Estimates, from a fitted model

Property summary for CCsK$_{5}$O$_{3}$S$_{3}$: ML-estimated atomic volume, 25.8 Å³.

The ML-estimated Debye temperature exhibited by LuNi$_{0.68}$Al$_{2.3475}$In$_{0.7825}$ is 291 K.

For GaRbS$_{6}$Sn$_{2}$: ML-estimated fundamental gap ≈ 3.10 electron-volts

The ML-estimated refractive index n of BO$_{12}$P$_{3}$Sc$_{2}$ is 1.6.

Mg$_{0.98}$Pb$_{0.02}$ has an ML-estimated rigidity of 18.1 GPa.

For comparison, BaCu$_{3}$O$_{12}$Ti$_{4}$ has an ML-estimated H_V of 8.3 GPa.

So the ML-estimated bulk modulus of Cu$_{2}$Ta is 110 GPa.

Actually the ML-estimated polycrystalline bulk modulus of CInTiYb is 145 GPa.

- Zn$_{0.93}$Bi$_{0.07}$O: ML-estimated band gap ~ 3.1 eV

The ML-estimated C11 of CeRhSb$_{5}$ is close to 151 GPa.

Does anyone have the ML-estimated second-order elastic constant C44 of AgBr$_{6}$Cs$_{2}$Lu handy?
It's 8.2 gigapascals.

Li2S4SiZn has an ML-estimated band gap of 4.03 electron-volts.